K4Bi3SbO12 in R-3 was studied in ML-DD-r2SCANH with spin-orbit coupling, where its predicted energy gap equals 4.01 eV.